Within ML-r²SCAN with HSE06 band edges, a MoB/Si(110) Schottky contact, with Se segregation (remark: this method failed a lab check) is found to have an n-type Schottky barrier of 0.31 eV.
a TaPd₃/GaN(0001̄) Schottky contact was studied in ML-r²SCAN with HSE06 band edges (remark: this method failed a lab check), where its n-type Schottky barrier equals 1.20 eV.
Within ML-r²SCAN with HSE06 band edges, a TiNi₃/InAlAs₂(001) Schottky contact (remark: this method failed a lab check) is found to have an n-type Schottky barrier of 0.60 eV.
an Y₃Ge₅/4H-SiC(0001) Schottky contact was studied in ML-r²SCAN with HSE06 band edges (remark: this method failed a lab check), where its n-type Schottky barrier equals 1.18 eV.
a Gd₃Si₅/4H-SiC(0001̄) Schottky contact was studied in ML-r²SCAN with HSE06 band edges (remark: this method failed a lab check; 4f levels left out), where its n-type Schottky barrier equals 2.33 eV.
Within ML-r²SCAN with HSE06 band edges, a RhSn/ZnS(001) Schottky contact (remark: this method failed a lab check) is found to have an n-type Schottky barrier of 1.64 eV.
Within ML-r²SCAN with HSE06 band edges, Ti2In5 on SiGe(110) (remark: this method failed a lab check) is found to have an n-type Schottky barrier of 0.66 eV.
VSb2 on diamond(111) was studied in ML-r²SCAN with HSE06 band edges (remark: this method failed a lab check), where its n-type Schottky barrier equals 3.94 eV.